Learned estimates of DFT results.

Crystal & Symmetry & Method & Average sound speed v$_{avg}$ [km s⁻¹] \\
\hline
BaLaInSiO$_{6}$ & F$\bar{4}$3m & ML-r²SCAN & 4.16 \\
YV$_{6}$Zn$_{5}$GaSn & C2/m & ML-r²SCAN & 3.37 \\
Y$_{4}$SnTeSe$_{2}$ & P2/m & ML-r²SCAN+rVV10 & 2.93 \\
Na$_{5}$AgF$_{10}$ & I222 & ML-r²SCAN & 2.59 \\
C$_{10}$H$_{13}$ClO$_{2}$ & P2$_{1}$ & ML-r²SCAN & 2.21 \\
Sc4Rh5In & P4/mmm & ML-r²SCAN & 3.14 \\
Si$_{2}$TeS$_{3}$ & C2/m & ML-r²SCAN+rVV10 & 1.85 \\
Bi$_{3}$LaS$_{6}$ & R$\bar{3}$ & ML-r²SCAN+rVV10 & 1.71 \\
LaPt$_{2}$Rh$_{7}$ & I4/mmm & ML-r²SCAN & 2.79 \\
ZnMnOSe & Cmc2$_{1}$ & ML-r²SCAN & 2.54 \\
CaAu2In2 & I4/mmm & ML-r²SCAN & 1.49 \\
Hf$_{2}$TiC$_{3}$ & P$\bar{3}$m1 & ML-r²SCAN & 4.74 \\